This document contains no calculations or measurements, only machine-learned estimates of what each named method would give. Some random noise has been added.

This section concerns a layer of TiN(001) on a substrate of Al$_2$O$_3$(0001) (corundum type) with 7.2e14 nitrogen atoms per square centimetre sandwiched between them (remark: this method failed a lab check: a work of adhesion's change between two substrates), whose separation energy per unit area (after relaxation, impurity kept on the side that minimizes the energy) in ML-predicted r²SCAN+rVV10 is 1.5 J/m^2.
Within ML-predicted DFT-r2SCAN, the relaxed work of separation (impurity left on the energetically preferred surface) for an interface holding 1/3 ML of oxygen between RuAl(110) and β-YF3-structured YF$_3$(001) (remark: not checked against measurements) comes to 0.89 J/m^2.
Note that the ML-predicted r²SCAN+rVV10 impurity-modified work of separation for Ag(001) deposited over 3.5e14 magnesium atoms per square centimetre on paratellurite-structured TeO$_2$(101) (remark: this method failed a lab check: a work of adhesion's change between two substrates) is about 0.6 J/m^2.
If ML-predicted r²SCAN+rVV10 is used for the Ag(111)/delafossite-structured PtCoO$_2$(01-12) junction incorporating boron at 0.17 monolayer coverage (remark: this method has passed no lab check, and failed one on pairs that react), the resulting relaxed film-substrate work of separation is 1.3 J/m^2.
Within the ML-predicted DFT-r2SCAN approximation, the relaxed separation work for the Al$_3$Sc(111)/Zr-terminated aluminium diboride-structured ZrB$_2$(0001) stack with 9.8 atoms/nm² of chlorine between the layers (remark: not checked against measurements) takes the value 0.1 J/m^2.
In the ML-predicted r²SCAN+rVV10 description of a film of Nb(110) on Ta-terminated TaN(0001) (tungsten carbide type) with hydrogen at a coverage of 0.38 ML at the interface (remark: this method has passed no lab check, and failed one on pairs that react), the relaxed interfacial work of separation is 4.27 J/m^2.
